amorphous Hf58Si27Ta9Zr6 oxide / ML-r2SCAN with HSE06's shift (remark: a learned potential made the glass; this method failed a lab check) / estimated Tauc band gap 5.3 eV
monoclinic Bi3GaS2O4 (Pm, no. 6) / ML-r2SCAN+rVV10 / conduction-band effective mass 0.4 m₀
PbRe on SiO2 / ML-r²SCAN (remark: a learned potential made the glass) / work of separation W_sep without relaxation 0.1 J m-2
trigonal Nb2MgSr3O9 (P-3m1, no. 164) / ML-DD-RSH-CAM with spin-orbit coupling / estimated energy gap 5.5 eV